Estimated by a model fitted to DFT

surrogate HSE06 run on 4H-silicon carbide (space group No. 186), complex formed by a vanadium substitutional on C and a Sr substitutional on C finished: association energy (positive if bound) for Sr_{C}[0] + vanadium_{C}[+] ⇌ (Sr_{C}–vanadium_{C})[+] = 1.37 eV